ML estimates for materials that may not exist (not simulated directly):

Within ML-r2SCAN meta-GGA, W3PoTe12O48 [P1] is found to have a mean electron effective mass of 0.67 electron masses.
Within ML-r2SCAN meta-GGA, Sr<sub>2</sub>PtZn<sub>4</sub>Ge<sub>3</sub> [P-4m2, no. 115] is found to have a predicted band gap of 0.00 eV.
Fe<sub>9</sub>Co<sub>4</sub>Os<sub>3</sub> [I4mm, no. 107] was studied in ML-r2SCAN meta-GGA, where its bulk modulus equals 216 GPa.
A La vacancy defect (VLa) in La<sub>3</sub>BiSe<sub>6</sub> [P2<sub>1</sub>/m, no. 11] (in the growth that favours it most) was studied in ML-r²SCAN+rVV10 with HSE06 band edges (remark: further charges may be stable), where its formation energy with Fermi level in mid gap equals 1.16 eV.
Within ML-r²SCAN+rVV10, Ta (110)/rock salt-structured TiC (001) (remark: this method failed a lab check) is found to have a work of separation of 3.99 J/m².
Within ML-r²SCAN with HSE06 band edges, Rh2Si on AlN(000-1) (remark: this method failed a lab check) is found to have an electron barrier of 2.66 eV.
Within ML-r²SCAN+rVV10, amorphous Ca39Al37P24 oxide (remark: a learned potential made the glass) is found to have a density of 2.92 g/cm³.
Cu (111)/TiO<sub>2</sub> (001) (brookite type) was studied in ML-r²SCAN+rVV10 with HSE06 band edges, where its electron barrier equals 0.55 eV.
Within ML-r²SCAN+rVV10 with HSE06 band edges, Ba(110) on AlF3(01−12) (rhombohedral trifluoride structure) is found to have an electron barrier of 1.81 eV.
Within ML-r²SCAN+U+rVV10, CaAl<sub>4</sub>SnCl<sub>16</sub> [C2/c, no. 15] is found to have a hole mass of 11.7 m_e.
Pt<sub>2</sub>NiSn [Pmm2, no. 25] was studied in ML-r2SCAN meta-GGA, where its formation energy equals -0.29 eV per atom.
Within ML-r²SCAN, quasi-harmonic to first order, Sc<sub>5</sub>MnGa<sub>10</sub>Au<sub>7</sub> [P6<sub>3</sub>mc, no. 186] is found to have a mean linear thermal expansion at 300 K by r2SCAN of 13.8 10⁻⁶/K.
Pt2InSn2 [Pmmn] was studied in ML-r2SCAN meta-GGA, where its plasma frequency equals 5.55 eV.
The (10-12) surface of Pt2Te3 [P63/mmc] was studied in ML-r²SCAN+rVV10, where its work function equals 4.76 eV.
La<sub>6</sub>AgTe<sub>5</sub> [C2/m, no. 12] was studied in ML-r²SCAN+rVV10, where its bulk modulus equals 57 GPa.
Within ML-DFT-LDA, NaK<sub>2</sub>Te<sub>2</sub> [P-3m1, no. 164] is found to have a shear modulus of 6.8 GPa.